Surrogate-model predictions

At the ML-estimated HSE06 level, Sn incorporated on the Ga sublattice neighboring Re incorporated on the In sublattice (SnGa–ReIn) in CuAu-I ordered InGaAs$_2$ (space group P$\bar{4}$m2) (ordered mixed crystal) (remark: shallow levels aren't counted) shows a charge-state transition level (2+/+) referenced to the VBM of 0.28 eV. According to surrogate r2SCAN, He$_{i}$ migration in bcc niobium metal (space group Im$\bar{3}$m) has a migration barrier of 0.12 eV. At the ML-estimated HSE06 level, F at an interstitial site neighboring Y incorporated on the Al sublattice (F$_{i}$–Y$_{Al}$) in corundum (aluminum oxide) shows a complex binding energy (positive means attraction) for (Y$_{Al}$–F$_{i}$) (q = -1) from Y$_{Al}$ (q = 0) + F$_{i}$ (q = -1) of 0.7 eV. At the ML-estimated HSE06 level, interstitial Fe next to interstitial vanadium (V, which isn't a vacancy) in diamond cubic Si (space group Fd-3m) shows a complex binding energy (positive means attraction) for neutral pair from neutral constituents of 0.74 eV.